Machine-learning estimates, not calculations

WSe2, interstitial Br [+1], bulk 2H / ML-r2SCAN / rate-limiting migration barrier 0.88 eV
diamond-cubic Ge (Fd-3m), C on the Ge sublattice in the first coordination shell of one O atom in place of a host Ge atom / ML-estimated HSE06 / charge-conserving binding energy for C_Ge(0) + O_Ge(+1) → C_Ge–O_Ge(+1) 0.79 eV
zinc-blende SiC, nearest-neighbour configuration of N substituting for C and K substituting for C / ML-HSE06 / binding energy when E_F lies at the valence band's top -0.63 eV
zinc-blende SiGe, complex of the vanadium interstitial and a H atom occupying a Si lattice site, modeled as an ordered alloy / ML-hybrid DFT (HSE06) / pairing energy for E_F at the CBM (positive = bound) 1.77 eV
cubic ZnS, V_Zn defect as a nearest neighbour of Ge at a site normally held by Zn / surrogate HSE06 / pair binding energy (Ge_Zn(+2) + v_Zn(0) → Ge_Zn–v_Zn(+2)) 0.56 eV
diamond cubic Si (Fd-3m), O on Si's site next to interstitial Be / surrogate HSE06 (remark: shallow levels aren't counted) / 0/-1 level, VBM-referenced 1.11 eV
wurtzite AlN (P63mc), one O atom in an interstitial position immediately neighbouring a single S atom replacing N / estimated HSE06 / equilibrium binding energy at the valence band's top -0.27 eV
monoclinic ZrO2, Mo_Zr-V_O pair / ML-estimated HSE06 (remark: shallow levels aren't counted) / transition level below conduction band (-2/-3) 0.17 eV
bixbyite In2O3, single Be interstitial immediately neighbouring Cl on the O sublattice / ML-estimated HSE06 / binding energy at E_F = mid-gap -0.74 eV
cubic Y2O3 (Ia-3), interstitial O adjacent to substitutional Nb on the Y site / ML-estimated HSE06 / binding energy of the complex formed via Nb_Y(+1) + O_i(-2) → Nb_Y–O_i(-1) 0.92 eV
wurtzite BeO (P63mc), As in place of one O atom next to the O vacancy / ML-predicted HSE06 (remark: shallow levels aren't counted) / +3/+2 charge-state transition energy above the VBM 1.3 eV
monoclinic HfO2, La on Hf's site next to interstitial F / estimated HSE06 / defect-pair binding energy for La_Hf(0) + F_i(0) → La_Hf–F_i(0) 1.79 eV
zinc-blende CdTe (F-43m), As on the Te sublattice as a nearest neighbour of C on the Te sublattice / ML-estimated HSE06 / charge-conserving binding energy for As_Te(+1) + C_Te(0) → As_Te–C_Te(+1) 0.83 eV
β-Ga2O3 (C2/m), Mg on Ga's site next to Mo on Ga's site / estimated HSE06 / binding energy (positive if they attract) (Mg_Ga(-1) + Mo_Ga(+2) → Mg_Ga–Mo_Ga(+1)) 0.87 eV
Hf0.5Zr0.5O2 in hafnia's polar orthorhombic form, with Hf and Zr in alternate (001) planes, Sb_Hf-Ti_Hf pair / ML-predicted HSE06 / fixed-charge binding energy (q = -3) -0.07 eV
hafnium(IV) silicate (No. 141), complex formed by a N-on-O substitution and an interstitial vanadium atom / surrogate HSE / complex binding energy for N_{O}^+ + vanadium_{i}^3+ ⇌ (N_{O}–vanadium_{i})^4+ (positive means attraction) -0.26 eV